Surrogate-model predictions for real and hypothetical materials:

We ran ML-r2SCAN+SOC on CaSn(AsO4)2 (I-4m2) and found that its r2SCAN gap with the coupling is 2.6 eV.